- alpha-tantalum, single cobalt impurity atom: ML-r²SCAN heat of solution from its element 0.29 eV
- C13H8Br2INO (P-1, triclinic): ML-HSE06 predicted band gap 3.42 eV
- TlSr2SbO6 (C2/m, monoclinic), (11-1) face: ML-r²SCAN surface energy 1.08 J/m²
- α-Ga2O3(11-20) with a scandium arsenide overlayer: ML-r²SCAN interface energy -3.00 J/m²